Values estimated by a neural network.

Task: estimate the ML-r2SCAN on a learned potential's paths result for Se migration by the vacancy mechanism in Ti3IrSe4 (Pm-3m) (path: the easiest).
Answer: migration energy barrier 1.4 eV